Machine-learning estimates for possibly hypothetical materials (not simulated directly):

According to an ML model of the study of a defect (r2SCAN, against HSE06's band edges, with one trapped carrier's self-interaction removed), Al_{i} in Ti3SnO8 [P2] (remark: further charges may be stable) has a defect formation energy for a midgap Fermi level, minimized over the allowed atomic chemical potentials of -2.18 eV. According to ML-r2SCAN+rVV10, CrB(010) [Cmcm] covered by PbS(100) [Fm-3m] (remark: this method failed a lab check) has an ideal work of separation (W_sep) of 2.49 J m⁻². At the ML-r2SCAN+rVV10 level, PrOCl [P4/nmm] shows a hole eff. mass of 2.22 m₀. At the ML model of a learned potential level, amorphous As oxynitride with 37% N shows a dens. of 3.96 g/cc. According to ML-DFT-r2SCAN, Pt2AlGe2 [P4/mmm] has a predicted energy gap of 0.00 eV. According to ML-DFT-r2SCAN, non-crystalline 54Ta2O5·41.3GeO2·4.8Al2O3 (remark: a learned potential made the glass) has a static dielectric constant of 13.7. According to ML-DFT-r2SCAN, TiV3Ge2Si6 [P1] has a predicted energy gap of 0.00 eV. At the ML-DFT-r2SCAN level, Ga3O4 [R3m] shows a compression modulus of 136 GPa. At the ML-DFT-r2SCAN level, amorphous Si39Mg36Sr25 oxide (remark: a learned potential made the glass) shows a form. energy of -3.06 eV/atom. At the ML-DFT-PBEsol level, the (041) face of YW2P [Cmcm] shows an E_vac − EF of 3.85 eV. At the ML-DFT-r2SCAN level, NaCoPtO4 [Pmmn] shows an electron effective mass of 1.67 m₀. At the ML-DFT-r2SCAN level, the (310) face of PtO [Pm-3m] shows an E_vac − EF of 5.76 eV.